# ML estimates for real and hypothetical materials

We ran ML-DFT-HSE06 on Rb2Ba3N [Pnna] and found that its enthalpy of formation is -0.18 eV/atom.
We ran ML-r2SCAN+U+rVV10 on CrHg3S2F6 [P-3m1] and found that its enthalpy of formation is -1.71 eV/atom.
We ran ML-DFT-r2SCAN on Sc8MgCaO2 [C2/m] and found that its enthalpy of formation is -1.01 eV/atom.
We ran ML-DFT-r2SCAN on BiPd2La [Fm-3m] and found that its enthalpy of formation is -0.74 eV/atom.
When SrB2O4 [Aea2] is calculated with ML-DFT-r2SCAN, the enthalpy of formation is -2.89 eV/atom.
We ran ML-r2SCAN+rVV10 on WPdY6Cs2O14 [I4/mmm] and found that its enthalpy of formation is -3.11 eV/atom.
We ran ML-r2SCAN+rVV10 on LiMg2ScTe4 [Pmn21] and found that its enthalpy of formation is -1.12 eV/atom.
We ran ML-DFT-r2SCAN on Cd4Mg4Li [P-3m1] and found that its enthalpy of formation is -0.11 eV/atom.
When Pu2YK3Te6 [C2/m] is calculated with ML-r2SCAN+rVV10, the enthalpy of formation is -1.54 eV/atom.
We ran ML-r2SCAN+rVV10 on MnGe3S8F48 [C2/m] and found that its enthalpy of formation is -2.06 eV/atom.
We ran ML-DFT-r2SCAN on Sr7CaNb2Te7O25 [P1] and found that its enthalpy of formation is -2.27 eV/atom.
When Th2BiF2 [P-3m1] is calculated with ML-vdW-DF3-opt2, the enthalpy of formation is -2.38 eV/atom.